Machine-learning estimates, not calculations

Sm(0001)/LaCd(111) stack
functional: surrogate r2SCAN+rVV10
work of interfacial separation: 1.82 J/m^2

TmMg(100)/Mo₂B(001) stack
functional: surrogate r2SCAN+rVV10
work of interfacial separation: 3.87 J/m^2

BaAg₅(101̄0)/NdTe(100) stack
functional: surrogate r2SCAN+rVV10
work of interfacial separation: 1.07 J/m^2

TiRu(100)/Ta(111) stack
functional: surrogate r2SCAN+rVV10
work of interfacial separation: 5.07 J/m^2

LaMg₃(100)/ZrMo₂(100) stack
functional: surrogate r2SCAN+rVV10
work of interfacial separation: 2.86 J/m^2

SiC₂N₄(100)/BeS(100) stack
functional: surrogate r2SCAN+rVV10
work of interfacial separation: 1.9 J/m^2

P6/mmm ThIr5(11-21) on R-3m RbLaSe2(0001)
functional: surrogate r2SCAN+rVV10
remark: this method failed a lab check: work of separation
work of interfacial separation: 0.46 J/m^2

P63/mmc Ti2AlC(0001) on P63/mcm Y5Si3(0001)
functional: surrogate r2SCAN+rVV10
work of interfacial separation: 3.13 J/m^2

Cr(110)/CrSb(0001) stack
functional: surrogate r2SCAN+rVV10
work of interfacial separation: 3.08 J/m^2

Fm-3m TiN(100) on R-3m NiCl2(0001)
functional: surrogate r2SCAN+rVV10
remark: this method failed a lab check: work of separation
work of interfacial separation: 0.6 J/m^2

ThNi₂(0001)/BaAg₅(0001) stack
functional: surrogate r2SCAN+rVV10
work of interfacial separation: 2.45 J/m^2

F-43m CuI(110) on P63/mmc BaAgSb(10-10)
functional: surrogate r2SCAN+rVV10
work of interfacial separation: 0.46 J/m^2

CsPbF₃(110)/BaSe(100) stack
functional: surrogate r2SCAN+rVV10
work of interfacial separation: 0.43 J/m^2

Pm-3n V3Sn(110) on P-3m1 TiTe2(0001)
functional: surrogate r2SCAN+rVV10
work of interfacial separation: 2.35 J/m^2

Pnma Ni2Si(100) on Fm-3m Au(110)
functional: surrogate r2SCAN+rVV10
work of interfacial separation: 2.85 J/m^2

Ta₂N(0001)/WSi₂(110) stack
functional: surrogate r2SCAN+rVV10
work of interfacial separation: 5.32 J/m^2

Pm-3n Nb3Te(111) on P63/mmc Tm(10-11)
functional: surrogate r2SCAN+rVV10
work of interfacial separation: 3.02 J/m^2

Y(0001) in contact with rutile-structured IrO₂(101)
functional: surrogate r2SCAN+rVV10
remark: this method has passed no lab check, and failed one on pairs that react
work of separation (WoS): 5.82 J/m^2

Nb₃Al₂C(110)/HfRu(110) stack
functional: surrogate r2SCAN+rVV10
work of interfacial separation: 3.77 J/m^2

AlB₂(0001)/rhombohedral LaAlO₃(0001) stack
functional: surrogate r2SCAN+rVV10
remark: this method failed a lab check: work of separation
work of interfacial separation: 0.91 J/m^2

Pt₂B(101̄0)/Mo₃Ge(100) stack
functional: surrogate r2SCAN+rVV10
work of interfacial separation: 4.27 J/m^2

V₃B₂(100)/cubic La(100) stack
functional: surrogate r2SCAN+rVV10
work of interfacial separation: 3.13 J/m^2

cubic La(110)/WSi₂(101) stack
functional: surrogate r2SCAN+rVV10
work of interfacial separation: 3.09 J/m^2

rhombohedral CuAlO₂(112̄0)/CaTe(100) stack
functional: surrogate r2SCAN+rVV10
work of interfacial separation: 1.08 J/m^2

La(001) in contact with MnP-structured NiSi(011)
functional: surrogate r2SCAN+rVV10
remark: this method has passed no lab check, and failed one on pairs that react
work of separation (WoS): 3.06 J/m^2

P63/mmc Re(10-11) on Fm-3m HfB12(100)
functional: surrogate r2SCAN+rVV10
work of interfacial separation: 5.45 J/m^2

Zr(0001) in contact with TaN(001) (rock salt type)
functional: surrogate r2SCAN+rVV10
remark: this method has passed no lab check, and failed one on pairs that react
work of separation (WoS): 3.26 J/m^2

Im-3m Fe(110) on Pm-3m RuAl(100)
functional: surrogate r2SCAN+rVV10
work of interfacial separation: 4.81 J/m^2

HfB₂(0001)/TiH₂(112) stack
functional: surrogate r2SCAN+rVV10
work of interfacial separation: 3.35 J/m^2

HoAs(100)/TiB₂(101̄1) stack
functional: surrogate r2SCAN+rVV10
work of interfacial separation: 1.88 J/m^2

Li(110) in contact with delafossite-structured PtCoO₂(011̄2)
functional: surrogate r2SCAN+rVV10
remark: this method has passed no lab check, and failed one on pairs that react
work of separation (WoS): 2.65 J/m^2

P63mc CdBr2(0001) on F-43m GaN(111)A
functional: surrogate r2SCAN+rVV10
work of interfacial separation: 0.88 J/m^2